ordered In<sub>0.5</sub>Ga<sub>0.5</sub>Sb [R3m, rhombohedral] by ML-r²SCAN+rVV10 -> elastic modulus 67 GPa
GaPd<sub>6</sub>Rh [P4/mmm, tetragonal] by ML-r2SCAN meta-GGA -> elastic modulus 145 GPa
Ba3ScO [Pm-3m] by ML-r²SCAN+rVV10 -> elastic modulus 39.1 GPa
Sr<sub>5</sub>Sn<sub>2</sub>Se<sub>9</sub> [C2/m, monoclinic] by ML-r2SCAN meta-GGA -> elastic modulus 40.2 GPa
AsHF<sub>4</sub> [P2<sub>1</sub>/c, monoclinic] by ML-r²SCAN+rVV10 -> elastic modulus 20.6 GPa
WGa<sub>26</sub>As<sub>27</sub> [F-43m, cubic] by ML-r2SCAN meta-GGA -> elastic modulus 110 GPa
TaTi4C5 [I4/m] by ML-r2SCAN meta-GGA -> elastic modulus 508 GPa
Y2IrAgC [P4/mmm] by ML-r2SCAN meta-GGA -> elastic modulus 161 GPa